1. Al11Fe14Mn8 (space group #38), (010) surface: ML-DFT-r2SCAN r2SCAN-calculated hydrogen adsorption energy ΔE_H -0.6 eV
2. Cd dissolved in Ti at 650 K: ML-DFT-r2SCAN grain boundary segregation free energy -0.3 eV
3. BNdO4 (space group #8): ML-DFT-r2SCAN formation enthalpy -2.7 eV per atom
4. AuU2O6 (space group P21/c): ML-DFT-HSE06 average electron effective mass 11 m0
5. Al(111) deposited on VFeSb(100): ML-r2SCAN+rVV10 (remark: this method failed a lab check) work of separation (WoS) 2.7 J/m2
6. Al0.1875Ga0.8125N/In0.3125Ga0.6875N on AlN(0001): ML-HSE06 + SOC (remark: this method failed a lab check) Ev(Al0.1875Ga0.8125N) - Ev(In0.3125Ga0.6875N) -0.6 eV
7. amorphous Fe64P27Ti9: ML-DFT-r2SCAN (remark: a learned potential made the glass) material density 6.6 g/cm^3
8. a-(GeO2)0.807(In2O3)0.136(WO3)0.057: ML-DFT-r2SCAN (remark: a learned potential made the glass) εs 9
9. Hf2MgSc9 (space group #123): ML-DFT-r2SCAN ρ(300 K) 130 micro-ohm cm
10. amorphous Zr48B19Co22Nb11: ML-DFT-r2SCAN (remark: a learned potential made the glass) energy of formation from the elements -0.2 eV per atom
11. Nb(110) on a SnO2(110) substrate: ML-r2SCAN+rVV10 with HSE06 band edges Schottky barrier to the conduction band -0.5 eV
12. BClN2Sr2 (space group #62), N monovacancy (VN), Δμ at the growth limit of lowest defect ΔHf: ML-r2SCAN with HSE06 band edges (remark: further charges may be stable) energy of defect formation with the Fermi level at the gap centre 0.1 eV
13. CdMgTe2 (space group #122): ML-HSEsol (remark: without LO-TO splitting) maximum zone-center phonon frequency (no LO-TO splitting) 261 cm^-1
14. a-(Ta2O5)0.361(SrO)0.639: ML-r2SCAN+rVV10 (remark: a learned potential made the glass) modulus of elasticity 67 GPa
15. AgInBr4 (space group P212121): ML-r2SCAN and r2SCAN+rVV10 high-frequency dielectric constant ε∞ 3.7
16. Co3Cu2 (space group P63/mmc), (20-23) surface: ML-DFT-r2SCAN surface energy per unit area 2.1 J/m2